# Neural-network predictions for known or invented materials (not simulated directly)

When amorphous Hf78Ba22 oxynitride with 35% N is calculated with ML-r²SCAN+rVV10 (remark: a learned potential made the glass), the density is 8.53 g/cm³.

When amorphous Ge₀.₄Se₀.₃₄Sb₀.₂₆ is calculated with ML-r²SCAN+rVV10 (remark: a learned potential made the glass), the density is 5.24 g/cm³.

When amorphous Ta₀.₄₇Bi₀.₄₅W₀.₀₈O₂.₀₉ is calculated with ML-r²SCAN+rVV10 (remark: a learned potential made the glass), the density is 8.08 g/cm³.

When amorphous As55In22Ga15Ca8 oxide is calculated with ML-r²SCAN+rVV10 (remark: a learned potential made the glass), the density is 4.86 g/cm³.